{"compound": "orthorhombic ordered K₀.₅Na₀.₅C", "space_group": "Pnma, #62", "method": "ML-r2SCAN with spin–orbit coupling", "bandgap (r2SCAN, SOC included) [eV]": 4.20}
{"compound": "tetragonal ordered Ti₀.₇₅Zr₀.₂₅O₂", "space_group": "I4̄2m, #121", "system": "temp. 300 K", "method": "ML-DFT (r2SCAN)", "κ-weighted median phonon relaxation time [ps]": 0.71}